Al₃Pt₂Sc₂Ge (Cm)
functional: ML-r2SCAN meta-GGA
interband ε2 at 1.25 eV: 27.7

Ni₆CSeV (P4₂nm)
functional: ML-r2SCAN meta-GGA
interband ε2 at 1.25 eV: 36.6

Cu₈YSr₇O₁₆ (I4/mmm)
functional: ML-r2SCAN+U
interband ε2 at 1.25 eV: 1.63

Hf3U3Sn9Ge (Pm)
functional: ML-r2SCAN meta-GGA
interband ε2 at 1.25 eV: 34.8

Hf5Ti10Zn2Pd3 (Cm)
functional: ML-r2SCAN meta-GGA
interband ε2 at 1.25 eV: 39.2

Al₃GaNi₆ (P2₁/m)
functional: ML-r2SCAN meta-GGA
interband ε2 at 1.25 eV: 19.0

Pr4Pd4Si3 (Cmcm)
functional: ML-r2SCAN meta-GGA
interband ε2 at 1.25 eV: 25.6

TlRhMg₄ (C2/c)
functional: ML-r2SCAN meta-GGA
interband ε2 at 1.25 eV: 33.7

PtCa₂ (C2/m)
functional: ML-r2SCAN+rVV10
interband ε2 at 1.25 eV: 21.6

BiLa₇Sr₂As₄N₃ (P6̄m2)
functional: ML-r2SCAN+rVV10
interband ε2 at 1.25 eV: 4.43

W₃Y₂ (P1̄)
functional: ML-r2SCAN meta-GGA
interband ε2 at 1.25 eV: 30.0

La₃As₂Zn (Cmmm)
functional: ML-r2SCAN meta-GGA
interband ε2 at 1.25 eV: 12.1

MnAsN (P2₁/c)
functional: ML-r2SCAN+rVV10
interband ε2 at 1.25 eV: 18.9

Ge₄Pt₅H (P4/mmm)
functional: ML-r2SCAN meta-GGA
interband ε2 at 1.25 eV: 24.3

Fe₅Zr₃ (Cmcm)
functional: ML-r2SCAN meta-GGA
interband ε2 at 1.25 eV: 37.1

Ni₁₅Ta₁₅Zr₂Y₄ (Pmn2₁)
functional: ML-r2SCAN meta-GGA
interband ε2 at 1.25 eV: 38.5

AgSnSc₂ (P1)
functional: ML-r2SCAN+rVV10
interband ε2 at 1.25 eV: 24.1

Sn₂H (I4/mmm)
functional: ML-r2SCAN meta-GGA
interband ε2 at 1.25 eV: 29.1

Pd₂YAsP (F4̄3m)
functional: ML-r2SCAN meta-GGA
interband ε2 at 1.25 eV: 20.2

AuCr₃AlMn₆Mg₃ (P4/mmm)
functional: ML-r2SCAN meta-GGA
interband ε2 at 1.25 eV: 24.1

In₁₄Cu₁₆Si₂Sn₇Ge (Cm)
functional: ML-r2SCAN meta-GGA
interband ε2 at 1.25 eV: 41.7

Ti₃Ta₄ZrN₄ (C2/c)
functional: ML-r2SCAN meta-GGA
interband ε2 at 1.25 eV: 29.4

Cu₂CoLa (P2₁/m)
functional: ML-r2SCAN meta-GGA
interband ε2 at 1.25 eV: 32.4

Ni₂CoMo (I4̄m2)
functional: ML-r2SCAN meta-GGA
interband ε2 at 1.25 eV: 43.7

Al₁₀Mn₂Y (Cmcm)
functional: ML-r2SCAN meta-GGA
interband ε2 at 1.25 eV: 44.0

Cu₂MgP₂ (I4/mmm)
functional: ML-r2SCAN meta-GGA
interband ε2 at 1.25 eV: 8.6

ZrSc2Ta7Mn7Co10 (Imm2)
functional: ML-r2SCAN meta-GGA
interband ε2 at 1.25 eV: 35.4

AuAg₂Sr₂ (C2/m)
functional: ML-r2SCAN meta-GGA
interband ε2 at 1.25 eV: 18.9

ZnRhMn₂ (P4mm)
functional: ML-r2SCAN meta-GGA
interband ε2 at 1.25 eV: 28.2

SrIrZn4 (Pmma)
functional: ML-r2SCAN meta-GGA
interband ε2 at 1.25 eV: 29.2

Y3Mg2Ir (P4/mmm)
functional: ML-r2SCAN meta-GGA
interband ε2 at 1.25 eV: 21.0

AuAg₁₃In₈ (R3)
functional: ML-r2SCAN meta-GGA
interband ε2 at 1.25 eV: 41.9